These calculated values have been blurred a little, so none is exact

With approximate DFT-HSE06, we obtain for a magnesium-for-hafnium substitution neighboring a titanium-for-hafnium substitution in monoclinic ordered Hf₀.₅Zr₀.₅O₂ (space group #7) (chemically ordered alloy) a (0/-2) level relative to the valence band maximum of 1.26 eV.
With approximate DFT-HSE06, we obtain for interstitial O next to interstitial O in monoclinic HfO2 (space group P21/c) (remark: O_i–O_i(0) is lower with its parts further apart) a (+1/0) level relative to the valence band maximum of 0.44 eV.
Calculations on a germanium-for-silicon substitution neighboring an oxygen-for-nitrogen substitution in β-Si₃N₄ with approximate DFT-HSE06 yield a (+1/-1) level relative to the valence band maximum of 2.83 eV.
With approximate DFT-HSE06, we obtain for B on C's site in 3C-SiC (space group F-43m) a (+1/0) level relative to the valence band maximum of 0.87 eV.